A machine-learned model estimated all of the following values to approximate the stated functional; they are not calculations or measurements. Some random noise has been added.

For an interface between TiCu (relaxed from COD 1524654) and Si(100) containing interstitial Co (remark: an idealized interface), the segregation energy (best interface site versus semiconductor bulk, negative values favour pile-up) expected from ML-predicted r2SCAN is -2.56 eV.
For a single B atom replacing Si in the interfacial region of YZn/Si(100) (remark: an idealized interface), the energy of segregation (dopant at the optimal interface site minus dopant in the semiconductor) at the ML-predicted r2SCAN level of theory is -0.80 eV.
Q: What is the ML-predicted r2SCAN segregation energy (negative when the best interface site is more stable than a site inside the semiconductor) for interstitial N placed at the Au-on-Si(110) interface (remark: an idealized interface)? A: about -1.6 eV.
If ML-predicted r2SCAN is used for a single Cu interstitial at the plane of contact between Ag and Si(110) (remark: an idealized interface), the resulting segregation energy (dopant energy at the best interface site minus that inside the semiconductor) is -1.3 eV.
